{"compound": "Mn2PdGa2", "space_group": "Pmma", "method": "ML-r2SCAN", "volume scaling exponent of the magnetic moment": 0.62}
{"compound": "CaLa2Ce4Co2", "space_group": "Immm, No. 71", "method": "ML-r2SCAN", "volume scaling exponent of the magnetic moment": 3.86}
{"compound": "GdSn5Sb6Te2Pd7", "space_group": "Cm, No. 8", "method": "ML-r2SCAN", "volume scaling exponent of the magnetic moment": 0.05}
{"compound": "BaSmCuO2(BO3)", "space_group": "P4bm, No. 100", "method": "ML-r2SCAN", "remark": "4f moments left out", "volume scaling exponent of the magnetic moment": 0.09}
{"compound": "MnWSe4", "space_group": "P-6m2", "method": "ML-r²SCAN+rVV10", "volume scaling exponent of the magnetic moment": 0.38}
{"compound": "Sb16H12Cl2CoN8", "space_group": "P-1, No. 2", "method": "ML-r²SCAN+rVV10", "volume scaling exponent of the magnetic moment": 0.10}
{"compound": "Cd2MnO4", "space_group": "I41/amd", "method": "ML-r²SCAN+U", "volume scaling exponent of the magnetic moment": 0.25}
{"compound": "Tm3Ni3Zn", "space_group": "I4mm, No. 107", "method": "ML-r2SCAN", "remark": "4f moments left out", "volume scaling exponent of the magnetic moment": 2.71}
{"compound": "Nd3GdRu2O10", "space_group": "C2, No. 5", "method": "ML-r2SCAN", "remark": "4f moments left out", "volume scaling exponent of the magnetic moment": 0.09}
{"compound": "AlCr3NiBiO12", "space_group": "C2, No. 5", "method": "ML-r²SCAN+U", "volume scaling exponent of the magnetic moment": 0.10}
{"compound": "Co5Sn2", "space_group": "Ibam", "method": "ML-r2SCAN", "volume scaling exponent of the magnetic moment": 0.73}
{"compound": "Pt3Ni8Rh", "space_group": "R3m, No. 160", "method": "ML-r2SCAN", "volume scaling exponent of the magnetic moment": 0.92}